Formula  Space group  Method  Predicted band gap [eV]
tetragonal HfIr<sub>2</sub>Pt<sub>4</sub>Ti  I4/mmm  ML-PBEsol  0.00
tetragonal In<sub>2</sub>Rh<sub>2</sub>Th  P4/nmm  ML-r2SCAN  0.00
triclinic Bi<sub>17</sub>Mo<sub>3</sub>O<sub>34</sub>  P1  ML-r2SCAN+U+rVV10  1.49
orthorhombic AsLiMg  Pnma  ML-r2SCAN+rVV10  1.79